# Learned estimates of DFT results for possibly hypothetical materials

ML-r2SCAN+rVV10 with HSE06 band edges gives Pnma Bi2S3(100) on F-43m InP(110), fit 2 a valence band discontinuity ΔE_v (positive if higher in the film) of -1.00 eV.
ML-r²SCAN gives ZrAsO4 in Cm (remark: without LO-TO splitting) a highest optical phonon frequency at Γ of 927 cm-1.
ML-r2SCAN+D4 predicts that triclinic Li16As4SeO in P1, #1 has an isotopically pure average lattice thermal conductivity at room temperature (r2SCAN, BTE) of 1.48 W m-1 K-1.
ML-r2SCAN+rVV10 gives a Ca5P3O12F(11-20)/Rh(111) junction (remark: this method failed a lab check) a work of separation of 1.00 J/m².